Q: What does ML-r²SCAN+rVV10 give for monolayer WS2 on As(0001)?
A: The unrelaxed work of separation is 0.3 J/m².